ML-r2SCAN+U gives Sr8YV3O16 in I4/m (at a temperature of 300 K) a lattice thermal conductivity κ_pure of isotopically pure material of 2.13 W/m-K.
ML-DFT-r2SCAN gives CsCaSi7Te12 in P1 a Tr(κL)/3 of the isotopically pure material at room temperature (BTE, r2SCAN functional) of 0.240 W/m-K.